Predictions of a model fitted to DFT:

We ran ML-r²SCAN on MgZn4O5 [I-4] and found that its high-frequency dielectric constant ε_∞ is 3.96.
When Sr7Si8NiP16 [Cc, monoclinic] is calculated with ML-r²SCAN and r²SCAN+rVV10, the high-frequency dielectric constant ε_∞ is 9.2.
When FrBaSbS4 [P21/m, monoclinic] is calculated with ML-r²SCAN and r²SCAN+rVV10, the high-frequency dielectric constant ε_∞ is 4.23.
When Rb2NiNp3O12 [R-3m, rhombohedral] is calculated with ML-HSE06, the high-frequency dielectric constant ε_∞ is 4.00.
We ran ML-HSE06 on Ac2HfS5 [Pnma, orthorhombic] and found that its high-frequency dielectric constant ε_∞ is 6.68.
We ran ML-r²SCAN on M-EuTaO4 and found that its high-frequency dielectric constant ε_∞ is 4.87.
When NaPbZrVO6 [R3m, rhombohedral] is calculated with ML-r²SCAN, the high-frequency dielectric constant ε_∞ is 5.82.
We ran ML-HSE06 on GeP2Se6 [R3, rhombohedral] and found that its high-frequency dielectric constant ε_∞ is 8.7.